1. magnesium tungstate (010) with a silver(001) overlayer: ML-r²SCAN+rVV10 with HSE06 band edges electron injection barrier 0.76 eV